Formula & Symmetry & Case & Theory & Remark & Result \\
\hline
ordered Ge$_{0.5}$Sn$_{0.5}$S & P2$_1$/c & - & ML-r²SCAN and r²SCAN+rVV10 & - & static relative permittivity 24 \\
NaIn(AsO4)F & C2/c & - & ML-HSE06 & - & ε$_∞$ 2.8 \\
amorphous HZO (Zr:Hf = 97:3) & - & - & ML-r²SCAN & a learned potential made the glass & static dielectric constant 24 \\
interface of LaSc$_{0.75}$In$_{0.25}$O$_3$ with Ba$_{0.5}$Sr$_{0.5}$TiO$_3$ grown on NdScO$_3$(001) & - & - & an ML model of a dielectric-dependent hybrid + spin-orbit coupling & this method failed a lab check & conduction band lineup (Ba$_{0.5}$Sr$_{0.5}$TiO$_3$ measured from LaSc$_{0.75}$In$_{0.25}$O$_3$) -2.9 eV \\
Li2Ca2NdYF12 & P3 & at 300 K & ML-r²SCAN & - & isotope-pure lattice thermal conductivity (LTC) 2.3 W/m·K \\
Ag$_2$CoBaF$_7$ & P$\bar{4}$3m & - & ML-r²SCAN & - & m$_h$* 8 m_e \\
single-layer GaTe/Pd (100) & - & - & ML-r²SCAN+rVV10 with HSE06 band edges & this method failed a lab check & Φ$_{Bn}$ 1.0 eV \\
Ga$_4$MnBa & Pmma & - & ML-r²SCAN & - & formation energy from the elements -0.3 eV atom⁻¹ \\
Al$_2$NbZrMg$_{22}$ & Pmn2$_1$ & - & ML-r²SCAN & - & B$_0$ 45 GPa \\
BaMg$_2$O$_3$ & P$\bar{3}$m1 & (10$\bar{1}$2)-oriented surface & ML-r²SCAN & - & VBM depth below vacuum 3.6 eV \\
Ta$_4$CuLi$_7$Sb$_4$O$_{24}$ & P$\bar{4}$ & - & ML-HSE06 & - & estimated band gap 2.1 eV \\
diamond (110) with an YSb overlayer & - & - & ML-r²SCAN & - & interfacial energy σ 4.3 J/m2 \\
interface of InGaAs (87.5% In) with InGaSb (25% In) grown on In$_{0.375}$Al$_{0.625}$As(001) & - & - & ML-HSE06 + spin-orbit coupling & this method failed a lab check & conduction band lineup (In$_{0.25}$Ga$_{0.75}$Sb measured from In$_{0.875}$Ga$_{0.125}$As) 0.8 eV \\
K8As2Se & R-3m & - & ML-r²SCAN+rVV10 & - & B$_0$ 16 GPa \\
TiZr$_5$O$_{12}$ & Pc & - & ML-r²SCAN+rVV10 & - & formation energy from the elements -3.7 eV atom⁻¹ \\
CaSi on amorphous SiO2 & - & - & ML-r²SCAN & a learned potential made the glass & unrelaxed work of separation 2.0 J/m2 \\